ML estimates for known or invented materials

| Compound | Space group | Functional | Predicted direct-gap volume deformation potential a_V [eV] |
|---|---|---|---|
| trigonal Ba₂ZnAlB₃O₉ | #164 | ML-r2SCAN | -6.59 |
| monoclinic B₂H₈Cl₃CuN | #15 | ML-r2SCAN+rVV10 | 0.17 |
| tetragonal HfBa₂Te₂S₂ | #139 | ML-r2SCAN+rVV10 | 2.96 |
| monoclinic Sr₂NbN₃O₅Cl₃ | #11 | ML-r2SCAN | 0.68 |
| HfMo2O8 | C2/m | ML-r2SCAN+rVV10 | 0.43 |
| monoclinic MgCaH₁₂Br₄N₄ | #14 | ML-r2SCAN+rVV10 | -2.86 |
| SrCdAs2O5 | C2/c | ML-r2SCAN | -0.13 |
| cubic CrKWO₅ | #227 | ML-r2SCAN+U | 1.85 |